an ML model of the study of adsorption in HSE06 (starting from r²SCAN's structures) gives the (011) face of V12RhSn3 (Pmmm) a Cl adsorption energy (HSE06) of -2.59 eV.

an ML model of the study of adsorption in HSE06 (starting from r²SCAN's structures) gives the (102) face of ordered AlSb0.5As0.5 (I-42d) a CO adsorption energy (HSE06) of -0.48 eV.

ML-RPBE predicts that the (100) face of Ti3CoZn2 (P21/m) has a ΔE_ads(OH) at the RPBE level of -1.75 eV.

ML-RPBE gives the (0001) face of Ba5Rh5Al (P-6m2) a RPBE ΔE_ads(*N) of -0.13 eV.

ML-RPBE predicts that the (201) face of La6Rh3Zn (P21/m) has a RPBE ΔE_ads(*H) of -0.61 eV.

an ML model of the study of adsorption in HSE06+D4 (starting from r²SCAN's structures) predicts that the (010) face of C14H4N4O2S2 (P21/c) has a H adsorption energy (HSE06+D4) of 0.18 eV.

ML-RPBE predicts that the (100) face of V4Fe5Al (P4/mmm) has a ΔE_ads(CO) at the RPBE level of -2.18 eV.

an ML model of the study of adsorption in HSE06+D4 (starting from r²SCAN+rVV10's structures) gives the (112) face of Pd4GaGe (Pnma) an energy of adsorption of CO from the D4-corrected HSE06 hybrid functional of -1.62 eV.